Estimates, from a fitted model

# ML-estimated average atomic volume [Å³ per atom]; ML-estimated Debye temperature θ_D [K]; ML-estimated CTE [10⁻⁶/K]; ML-estimated Young's modulus [GPa]
NaPrSe2O8: 13.73 347 15.7 75
iron nickel sulfide (Fe₄Ni₃S₈): 15.27 344 14.8 110
calcium aluminum fluoride (CaAlF₄): 13.31 418 12.5 74
Li₁₃Ta₄Br₃N₁₀: 13.43 362 18.3 90
KH₁₂C₄O₂S₂I₃: 15.54 177 31.8 12
As₂FeH₂KO₆: 13.66 308 20.0 47
LaGa2Pt11: 16.28 238 9.0 180
strontium manganese silver antimonide (SrMnAg₃Sb₃): 24.2 167 20.1 46
potassium lutetium magnesium telluride (KLuMgTe₃) (Cmcm): 33.2 165 20.6 35
LiMo₂N₃O₁₂: 13.18 293 27.1 36
Ti₂Zn₇Fe₂Se₆O₂₆: 13.39 355 9.9 73
K₂BiP₀.₈₅V₀.₁₅WO₈: 15.97 276 16.4 59
BaZnB₂O₅: 12.72 332 13.9 69
Zn6BH6ClO2: 12.42 308 20.5 48
RbNdBr4: 35.5 134 30.7 19
Mn₂(HF₂)(PF₆)F₂: 12.85 320 19.6 40
LiCaAl4F15: 11.32 538 13.4 100
Na3TbPt3H2O10: 11.26 337 15.6 110
neodymium manganese bismuth oxide (Nd₅Mn₂Bi₅O) (Cmcm): 28.1 179 14.3 73
sodium oxide (Na₇O₄): 14.11 488 27.3 74
Li-natrolite (Li₂Al₂Si₃H₄O₁₂): 10.70 555 10.0 80
CdC₂O₂N₂: 13.10 269 13.7 40
sodium telluride (Na₅Te₃): 29.8 201 30.5 29
CoBr2O2: 18.91 220 23.6 45
Os₂N₃F₇: 14.62 186 22.8 29
Zn0.9Co0.1H6C4I2N2: 15.51 188 22.6 16
hafnium rhodium sulfide (HfRhS₃): 18.45 288 9.4 100
HoTiSbS6: 21.9 270 13.5 59
Li₂Se₂O₃: 14.52 277 26.2 41
Gd₂TiTeO₄: 16.07 312 11.5 120
Cs3Nb6SBr17: 29.2 150 27.2 29
SiHgSe₃: 25.6 171 13.0 38